InGaGeTe in P1 by ML-r²SCAN+rVV10 => enthalpy of formation -0.21 eV per atom